crystal & space group & theory & estimated smallest same-k valence-to-conduction gap with SOC [eV] \\
\hline
ZrF4 (zirconium tetrafluoride) & P1 & ML-HSE06 hybrid DFT & 7.77 \\